Estimated by a model fitted to DFT

ML-estimated HSE06 gives a nearest-neighbor pair of a vacancy on the oxygen site and sulfur in place of one oxygen atom in monoclinic ZrO2 a binding energy associated with S_O(+6) + v_O(+2) → S_O–v_O(+8) of -1.49 eV.

surrogate HSE06 predicts that the Y_Al-Zr_Al pair in α-Al2O3 has a binding energy of the pair in charge state +2 of -0.09 eV.

ML-predicted HSE06 predicts that the first-neighbour pair formed by the Si-on-N substitution and one Ca atom in place of a host Si atom in β-Si3N4 has a stabilization energy of the pair in Ca_Si(-2) + Si_N(+1) → Ca_Si–Si_N(-1) of 1.62 eV.

ML-estimated HSE06 predicts that the Ti_Al substitutional defect paired with Co at an interstitial site at nearest-neighbour distance in wurtzite AlN (P63mc) has an energy released by the reaction Ti_Al(+1) + Co_i(+1) → Ti_Al–Co_i(+2) of -0.44 eV.

ML-HSE06 predicts that the nearest-neighbour configuration of K on the In sublattice and the Na-on-Zn substitution in InGaZnO4 (P2/m) (an ordered alloy) has a binding energy (positive if they attract) (K_In(-1) + Na_Zn(-1) → K_In–Na_Zn(-2)) of -0.16 eV.

estimated HSE06 predicts that the first-neighbour pair formed by an empty Hf lattice site and an extra O atom between lattice sites in monoclinic HfO2 has a complex binding energy for total charge -2 of 2.07 eV.

ML-predicted HSE06 predicts that a pair made of a Mn interstitial defect and a vanadium interstitial defect in Si has a pair binding energy for neutral pair from neutral constituents (> 0 is attractive) of 1.29 eV.

ML-predicted HSE06 predicts that Li on the In site paired with a N atom occupying a P site in zinc-blende InP (F-43m) has a binding energy (positive if they attract) (Fermi level at the conduction band's bottom) of 0.32 eV.